Crystal & Space group & Case & Theory & Remark & Result \\
\hline
Bi3IrK & No. 11 & - & ML-r2SCAN+rVV10 & - & elastic shear modulus 12.9 GPa \\
spinel Mg2GeO4(110) on marcasite-type OsSb2(010) & - & - & ML-r2SCAN+rVV10 with HSE06 band edges & - & valence band offset ΔEv (positive if lower in OsSb2) -2.87 eV \\
Mn3V2PAu2 & No. 8 & - & ML-r2SCAN & without LO-TO splitting & ω_max(Γ) 312 cm⁻¹ \\
Zr7Ca2O16 & No. 148 & (11-20) surface, from the bulk band edges & ML-r2SCAN & - & ionization potential (IP) 5.85 eV \\
Ag7MgBa2 & No. 115 & - & ML-r2SCAN & - & predicted Eg 0.00 eV \\
CaGeTe2 & No. 129 & - & ML-r2SCAN+rVV10 & - & predicted Eg 0.95 eV \\
PdCs2Br3F & No. 38 & Cs antisite on the F site (CsF) & ML-r2SCAN+rVV10 with HSE06 band edges & further charges may be stable & ε(0/1−) − Ev 2.31 eV \\
Li5AgSb2 & P-4m2 & - & ML-r2SCAN+rVV10, quasi-harmonic to first order & - & r²SCAN orientation-averaged coefficient of linear thermal expansion at room temperature 26.7 ppm/°C \\
Ni(111)/single-layer ZrSe2 & - & - & ML-r2SCAN+rVV10 & - & unrelaxed interfacial cleavage energy 1.33 J m-2 \\
CaY2O4 & Pnma & Ca migration by the vacancy mechanism, charge: 2, path: the easiest & ML-HSE06 on a learned potential's paths & - & migration barrier 0.78 eV \\
Nb11N14 & No. 146 & neutral vacancy on the N sublattice (VN), N-rich conditions & ML-r2SCAN & - & formation energy E_f 1.89 eV \\
interface of In0.25Ga0.75As0.0625Sb0.9375 with In0.4375Al0.5625As0.625Sb0.375, strained to AlAs0.375Sb0.625 (001) & - & - & ML-HSE06 + SOC & this method failed a lab check & valence band offset ΔEv (positive if lower in In0.4375Al0.5625As0.625Sb0.375) 0.70 eV \\